These calculated values have been blurred a little, so none is exact

approximate HSE06 hybrid DFT run on beta-Ga₂O₃, Ti–Zn defect pair (Ti(Ga)–Zn(Ga)) finished: binding energy (Ti(Ga)• + Zn(Ga)′ -> (Ti(Ga)-Zn(Ga))×, > 0 is attractive) = 0.48 eV
approximate HSE06 hybrid DFT run on baddeleyite (ZrO₂), C–vacancy defect pair (C(O)–V(O)) (remark: C_O–v_O(+6) may not be converged; the host may rearrange around C_O(+4)) finished: binding energy (C(O)•••• + V(O)•• -> (C(O)-V(O))••••••, > 0 is attractive) = 0 eV
approximate HSE06 hybrid DFT run on m-HfO₂, F–N defect pair (F(O)–N(O)) finished: binding energy (F(O)• + N(O)•• -> (F(O)-N(O))•••, > 0 is attractive) = -0.37 eV
approximate HSE06 hybrid DFT run on rutile GeO₂, As–vacancy defect pair (As(Ge)–V(Ge)) (remark: the host may rearrange around As_Ge–v_Ge(0); As_Ge–v_Ge can rearrange into a lower defect; v_Ge(0) can rearrange into a lower defect; the host may rearrange around v_Ge(0); v_Ge can rearrange into a lower defect) finished: binding energy (neutral defects, > 0 is attractive) = 2.87 eV
approximate HSE06 hybrid DFT run on c-BN, Mg–Mg defect pair (Mg(B)–Mg(B)) finished: ε(-1/0) − Ev = 0.52 eV
approximate HSE06 hybrid DFT run on zircon-type HfSiO₄, N–Si defect pair (N(O)–Si(Hf)) finished: binding energy (N(O)′ + Si(Hf)′′ -> (N(O)-Si(Hf))′′′, > 0 is attractive) = -0.29 eV
approximate HSE06 hybrid DFT run on rock-salt MgO, B–Sc defect pair (B(Mg)–Sc(Mg)) finished: binding energy (B(Mg)′ + Sc(Mg)× -> (B(Mg)-Sc(Mg))′, > 0 is attractive) = 1.19 eV
approximate HSE06 hybrid DFT run on α-quartz SiO2 (space group P3221), Sn on Si's site next to a vacancy of O (remark: the host may rearrange around Sn_Si–v_O(-2)) finished: ε(-2/-1) − Ev = 7.44 eV
approximate HSE06 hybrid DFT run on 4H-SiC, complex of Ge substituting for Si and vanadium substituting for Si finished: binding energy (EF at the VBM, > 0 is attractive) = -0.28 eV
approximate HSE06 hybrid DFT run on monoclinic ZrHfO₄ (space group Pc, monoclinic), Sr–Ti defect pair (Sr(Hf)–Ti(Hf)), ordered alloy finished: binding energy (Sr(Hf)′′ + Ti(Hf)′ -> (Sr(Hf)-Ti(Hf))′′′, > 0 is attractive) = 0.02 eV
approximate HSE06 hybrid DFT run on cubic diamond (C), B–S defect pair (B(C)–S(C)) finished: binding energy (neutral defects, > 0 is attractive) = 5.15 eV
approximate HSE06 hybrid DFT run on bixbyite In₂O₃ (space group Ia3̄, cubic), Al–Zn defect pair (Al(In)–Zn(In)) finished: ε(-1/0) − Ev = 0.85 eV
approximate HSE06 hybrid DFT run on Si-I, Au–Te defect pair (Au(Si)–Te(Si)) finished: binding energy (Au(Si)′ + Te(Si)× -> (Au(Si)-Te(Si))′, > 0 is attractive) = 1.61 eV
approximate HSE06 hybrid DFT run on bulk 2H-MoS₂ (space group P6₃/mmc, hexagonal), Inᵢ migration, charge state +1 (remark: r2SCAN's barrier changed by -0.25 eV from the smaller supercell to the larger, so it may not be converged in the cell's size) finished: migration energy in the (0 0 1) plane = 1.45 eV
approximate HSE06 hybrid DFT run on diamond-cubic Ge (space group Fd3̄m, cubic), Si–Sn defect pair (Si(Ge)–Sn(Ge)) finished: binding energy (EF at midgap, > 0 is attractive) = 0.5 eV
approximate r2SCAN meta-GGA run on fcc Pt (space group Fm3̄m, cubic), migration of the In(Pt)–V(Pt) pair finished: Em (3D) = 1.35 eV